Estimates, from a fitted model

# ML-estimated electrical resistivity [μΩ-cm]; ML-estimated atomic volume [Å³]; ML-estimated melting point T_m [K]; ML-estimated ΔH_f [eV/atom]
LuCr₂Si₂ (I4/mmm, tetragonal) | 70, 15.72, 1978, -0.48
Mo₀.₃₁Pt₀.₆₉ | 20.0, 14.94, 2062, -0.27
TbAl₁₃ | 17.5, 17.84, 1065, -0.16
YbNi₂Sb₂ | 46.0, 18.79, 1447, -0.64
TbMn₂Ge₂ | 127, 17.51, 1563, -0.56
V4In2O | 243, 14.63, 1548, -0.66
V₃GaN | 135, 12.07, 1732, -0.74
BaZn₁₀Ru₂ | 80, 16.76, 1224, -0.21
DyLiSn | 63, 23.0, 1613, -0.71
Al₅In₂ | 5.7, 19.43, 713, 0.03
Eu₀.₉₆Fe₃.₉₆Ru₀.₀₄Sb₁₁.₉₄ | 197, 22.5, 1158, -0.21
GdPd₃Si | 77, 16.77, 1584, -0.9
LaBi₃Rh | 109, 26.8, 1216, -0.63
Cu₅SiB₂ (I4/mcm, tetragonal) | 21.4, 10.58, 1241, -0.04
Li₀.₉₆La₀.₀₄ | 17.2, 23.0, 449, 0.01
SrBi₂Te | 97, 34.7, 1089, -0.9